{"compound": "hexagonal TaSi2(10-10) grown on pyrite-type PdAs2(110)", "method": "ML-r2SCAN+rVV10", "remark": "this method failed a lab check", "work of separation [J m-2]": 2.6}
{"compound": "Rh12Ru3FeGaV12", "space_group": "P4/mmm", "method": "ML-DFT-r2SCAN", "estimated energy band gap [eV]": 0.0}